Surrogate-model predictions

Q: What does ML-predicted r²SCAN+rVV10 give for rhombohedral CuAlO2 (01-12) with a tetragonal Ti2N (210) overlayer (remark: this method failed a lab check: work of separation)?
A: The work of separation is 2.2 J m⁻².

Task: estimate the ML-predicted r²SCAN+rVV10 result for cubic TiC (100) with a tetragonal Co2B (110) overlayer.
Answer: work of separation 3.6 J m⁻²

Q: What does ML-predicted r²SCAN+rVV10 give for Fddd Ag2SO4(001) on F-43m GaAs(110)?
A: The work of separation is 0.8 J m⁻².

Q: What does ML-predicted r²SCAN+rVV10 give for orthorhombic Bi2S3 (100) with a cubic KMgH3 (110) overlayer?
A: The work of separation is 0.5 J m⁻².